Formula & Functional & Remark & ΔE_f [eV per atom] \\
\hline
glassy Fe43W5Si17B35 & ML-DFT (r2SCAN) & a learned potential made the glass & 0.00 \\